Surrogate-model predictions

rhombohedral LaAlO3, In occupying one La site adjacent to an interstitial C atom / ML-estimated HSE06 / binding energy of the pair in charge state 0: 0.73 eV